Rough figures, taken from calculations and perturbed at random

Zr migration by the interstitial mechanism in Y3Al5O12 (space group Ia-3d) (garnet, charge +4) was studied in approximate r2SCAN (remark: In r2SCAN a form with the displaced host atom further from the guest, or the host further rearranged, lies up to 0.2 eV below the lowest compact form), where its hopping barrier for long-range diffusion (in all three dimensions) equals 1.86 eV.
The first-neighbour pair formed by substitutional F on the O site and Hf occupying one Al site in corundum (Al2O3) was studied in approximate HSE06, where its energy of the +1/0 transition above the valence band top equals 6.62 eV.
Substitutional F on the C site and the P-on-C substitution on neighbouring sites in 4H-SiC was studied in approximate HSE06, where its association energy for F_C(-1) + P_C(+1) → F_C–P_C(0) equals 1.69 eV.
Within approximate HSE06, one S atom in place of a host N atom and substitutional Ge on the Al site on neighbouring sites in wurtzite AlN (space group P63mc) is found to have an energy released by the reaction Ge_Al(-1) + S_N(0) → Ge_Al–S_N(-1) of 1.49 eV.
Vacancy-mediated N diffusion in HfSiO4 (space group I41/amd) (zircon-type, on O's site, paired with a vacancy of O, charge +1) was studied in approximate HSE06 (remark: In r2SCAN a form with the empty site further from the guest, or the host further rearranged, lies up to 0.4 eV below the lowest compact form), where its migration energy (along [1 0 0]) equals 2.27 eV.
Within approximate HSE06, the La_Zr-La_Zr pair in ZrSiO4 (space group I41/amd) is found to have a E_C − ε(0/-1) of 6.1 eV.
Within approximate HSE06, N on O's site next to S on O's site in β-Ga2O3 is found to have a binding energy at E_F = the conduction band's bottom of 0.23 eV.
Within approximate HSE06, the nearest-neighbour configuration of Zr substituting for Hf and Cu at an interstitial site in monoclinic HfO2 is found to have a +2/+1 charge-state transition energy above the VBM of 2.52 eV.